None of the values below was calculated or measured; each is a machine-learned estimate of what the named method would yield. Some random noise has been added.

With exchange and correlation described by ML-estimated r2SCAN, the segregation energy (minimum dopant energy over interface sites minus its energy within the semiconductor) for VSi2 on Ge(001) with Fe at an interstitial site at the interface (remark: an idealized interface) is -3.3 eV.
Method: ML-estimated r2SCAN+rVV10; property: relaxed work of separation (impurity left on the energetically preferred surface); structure: In(101) on LiNbO3(11-20) (lithium niobate structure) with O at a dose of 9.2e14 cm^-2 where the two meet (remark: this method failed a lab check: a work of adhesion's change between two substrates); value: 0.9 J/m2.
The ML-estimated r2SCAN+rVV10 number for the film-substrate work of separation (including relaxation, with the impurity remaining on the surface where it is more stable) of a film of Mg(0001) on B-ended MgB2(0001) (aluminium diboride structure) with an amount of Cl equivalent to 0.57 ML at the interface (remark: this method has passed no lab check, and failed one on pairs that react) is 2.9 J/m2.
If you need the defect-pair binding energy (all species neutral, positive for attraction) for the 1NN complex of an extra N atom between lattice sites with a single Bi atom replacing W in bulk 2H-WSe2, ML-estimated HSE06 gives 0.67 eV.
For reference, the ML-estimated HSE06 pairwise binding energy for a pair of adjacent defects in silicon comprising an extra Ru atom between lattice sites and the Al_i defect (remark: all defects neutral) is 1.3 eV.
[ML-estimated r2SCAN] The interfacial segregation energy (energy at the preferred interface site, taking the semiconductor interior as zero) for the NbNi3/Si(111) interface with a single As atom replacing Si (remark: an idealized interface) is -0.97 eV.
Here the relaxed work of separation for Pb(001) on rock salt-type TaN(110) with S impurities at 1.0e15 cm⁻² where the two meet (remark: not checked against measurements) is given by ML-estimated r2SCAN as 0.13 J/m².
For an interface between amorphous Ga0.7La0.3O1.5 and Si(001) containing an extra C atom between lattice sites (remark: an idealized interface; a learned potential made the glass), we find the ML-estimated r2SCAN interfacial dopant segregation energy to be -0.5 eV.
For reference, the ML-estimated r2SCAN interfacial dopant segregation energy for Ru at an interstitial site at the interface of Si(110) with an overlayer of LaGe (remark: an idealized interface) is about -2.8 eV.
Density functional theory with ML-estimated r2SCAN puts the segregation energy (minimum dopant energy over interface sites minus its energy within the semiconductor) for the Se_Si substitutional defect located at the SiGe(110)/Cr boundary (remark: an idealized interface) at -1.7 eV.
Q: What is the ML-estimated HSE06 interstitial detachment energy (cost of moving the added interstitial far from the cluster, all species neutral) for the vacancy-centred BV cluster in Si (Fd-3m) with an extra Mn atom between lattice sites attached? A: 3.7 eV.
Question: For Pb(001) deposited over 1.1e15 atoms/cm² of Cl on WSi2(110) (molybdenum disilicide structure) (remark: this method has passed no lab check, and failed one on pairs that react), what is the relaxed adhesion energy (work per area to split the interface, minimized over which surface keeps the impurity) in ML-estimated r2SCAN+rVV10? Answer: 1.12 J/m².
With ML-estimated r2SCAN, the minimum segregation energy (interface minus semiconductor interior, at the most favourable site) for the PdGe/Ge(111) interface with an interstitial Pd atom (remark: an idealized interface) is -1.5 eV.
